Crystal & Symmetry & Functional & Remark & Result \\
\hline
interface of CaZr0.5Sn0.5O3 with BiScO3, coherently strained to (001)-oriented CaZrO3 & - & an ML model of a dielectric-dependent hybrid+SOC & this method failed a lab check & CBO (BiScO3 − CaZr0.5Sn0.5O3) -1.6 eV \\
K2SnF8 & C2/m & ML-r²SCAN & - & m_h* 14 m₀ \\